Machine-learning estimates, not calculations

I4/m Ta4N5(001) on a F-43m LiZnN(100) substrate | estimated r2SCAN+rVV10 (remark: this method failed a lab check: work of separation) | interfacial work of separation 2.45 J m⁻²
Sr(111) deposited on pseudobrookite-type Ta3N5(110) | estimated r2SCAN+rVV10 (remark: this method failed its lab check) | interfacial work of separation 1.49 J m⁻²
Fddd TiGe2(001) on an Im-3m Fe(100) substrate | estimated r2SCAN+rVV10 | interfacial work of separation 3.78 J m⁻²
Im-3m K(100) on a Pm-3m HfIr3(100) substrate | estimated r2SCAN+rVV10 | interfacial work of separation 1.63 J m⁻²
P4/mbm Mo3B2(201) on a Fm-3m HoAs(100) substrate | estimated r2SCAN+rVV10 | interfacial work of separation 2.2 J m⁻²
I-42d CaGeN2(110) on an I41/amd TiO2(101) substrate | estimated r2SCAN+rVV10 | interfacial work of separation 1.06 J m⁻²
Au(001) on LiYF4(101) (scheelite structure) | estimated r2SCAN+rVV10 (remark: this method failed a lab check: a work of adhesion's change between two substrates) | interfacial work of separation 0.41 J m⁻²
I4/mmm Gd2BiO2(101) on an Im-3m W(110) substrate | estimated r2SCAN+rVV10 | interfacial work of separation 2.42 J m⁻²
P63/mmc Tm(0001) on I4/m Ba2CaWO6(101) | estimated r2SCAN+rVV10 (remark: this method failed a lab check: work of separation) | interfacial work of separation 2.16 J m⁻²
Li(110) deposited on ζ-Fe2N-type V2C(110) | estimated r2SCAN+rVV10 (remark: this method has passed no lab check, and failed one on pairs that react) | interfacial work of separation 2.24 J m⁻²
I4/mcm TlInSe2(110) on a Pnma LaGaO3(001) substrate | estimated r2SCAN+rVV10 | interfacial work of separation 0.65 J m⁻²
Cmmm Ta5B6(111) on a Fm-3m Rh(110) substrate | estimated r2SCAN+rVV10 | interfacial work of separation 5.09 J m⁻²
K(110) deposited on rutile-type ZnF2(100) | estimated r2SCAN+rVV10 (remark: this method has passed no lab check, and failed one on pairs that react) | interfacial work of separation 0.8 J m⁻²
P21/m TaS3(10-2) on a C2/m TiO(20-1) substrate | estimated r2SCAN+rVV10 | interfacial work of separation 1.64 J m⁻²
R-3 ZnTiO3(0001) on a P-3m1 CaMg2As2(0001) substrate | estimated r2SCAN+rVV10 | interfacial work of separation 1.5 J m⁻²
Fm-3m Co(111) on a P4/mmm TiAl(110) substrate | estimated r2SCAN+rVV10 | interfacial work of separation 4.08 J m⁻²
P-3m1 CaZn2As2(0001) on Cmcm CaSO4(001) | estimated r2SCAN+rVV10 | interfacial work of separation 0.36 J m⁻²
Fd-3m HfMo2(110) on a P4/mmm FePt(001) substrate | estimated r2SCAN+rVV10 | interfacial work of separation 4.8 J m⁻²
Pm-3m YMg(100) on I41/amd In2S3(001) | estimated r2SCAN+rVV10 (remark: this method failed a lab check: work of separation) | interfacial work of separation 3.24 J m⁻²
Pnma NiGe(001) on a Fm-3m Li3Sb(100) substrate | estimated r2SCAN+rVV10 (remark: this method failed a lab check: work of separation) | interfacial work of separation 1.35 J m⁻²
Im-3m V(111) on a P63mc ZnS(10-10) [4H polytype] substrate | estimated r2SCAN+rVV10 (remark: this method failed a lab check: work of separation) | interfacial work of separation 2.47 J m⁻²
Fm-3m ScB12(110) on a P63/mmc Ti(10-11) substrate | estimated r2SCAN+rVV10 | interfacial work of separation 5.67 J m⁻²
Fm-3m MgS(100) on P63mc ZnO(10-10) | estimated r2SCAN+rVV10 | interfacial work of separation 0.95 J m⁻²
P63/mmc C(0001) on Pnma PdGe(111) | estimated r2SCAN+rVV10 | interfacial work of separation 0.56 J m⁻²
Fm-3m Co2MnGe(111) on P63/mmc InSe(0001) | estimated r2SCAN+rVV10 (remark: this method failed a lab check: work of separation) | interfacial work of separation 1.34 J m⁻²
P63/mmc InSe(0001) on an I4/mmm Bi2O2Te(101) substrate | estimated r2SCAN+rVV10 | interfacial work of separation 0.3 J m⁻²
Pm-3n Mo3Ge(110) on a Pm-3m LaPd3(110) substrate | estimated r2SCAN+rVV10 | interfacial work of separation 3.76 J m⁻²
P63/mmc Zn(0001) on a Pm-3m Cu3Au(110) substrate | estimated r2SCAN+rVV10 | interfacial work of separation 2.48 J m⁻²
Fdd2 Au2O3(010) on a Fd-3m Bi2Sn2O7(110) substrate | estimated r2SCAN+rVV10 | interfacial work of separation 1.37 J m⁻²
F-43m TiPtSn(110) on a P42/mnm GeO2(110) substrate | estimated r2SCAN+rVV10 | interfacial work of separation 1.88 J m⁻²
P4/mmm CuAu(101) on a Fd-3m Si(100) substrate | estimated r2SCAN+rVV10 (remark: this method failed a lab check: work of separation) | interfacial work of separation 2.34 J m⁻²
P63/mmc Zr(10-11) on a C2/m SrBi2O4(100) substrate | estimated r2SCAN+rVV10 (remark: this method failed a lab check: work of separation) | interfacial work of separation 2.49 J m⁻²